Estimated by a model fitted to DFT

estimated r2SCAN+rVV10 gives Rh(100) on top of Ba2CaWO6(001) (remark: this method failed a lab check: work of separation) a separation work of 1.56 J/m^2.

estimated r2SCAN+rVV10 gives FeSn(20-21) on top of Ru(10-11) a separation work of 3.96 J/m^2.

estimated r2SCAN+rVV10 predicts that PdHg(110) on top of Cu3Al(100) has a separation work of 2.57 J/m^2.

estimated r2SCAN+rVV10 gives a film of Pt3Sn(111) on rock salt-structured TiN(001) (remark: this method has passed no lab check, and failed one on pairs that react) an ideal work of separation (W_sep) of 2.12 J/m^2.

estimated r2SCAN+rVV10 predicts that Y2Si2O7(110) on top of YOF(01-12) has a separation work of 1.59 J/m^2.

estimated r2SCAN+rVV10 predicts that Pnnm Zr2Se(010) on Fm-3m Ni(110) has a separation work of 4.16 J/m^2.

estimated r2SCAN+rVV10 gives SrHg(111) on top of Nb(110) a separation work of 2.03 J/m^2.

estimated r2SCAN+rVV10 predicts that Ga2AsP(001) [zincblende (100)] on top of AlInP2(001) [zincblende (100)] has a separation work of 2.8 J/m^2.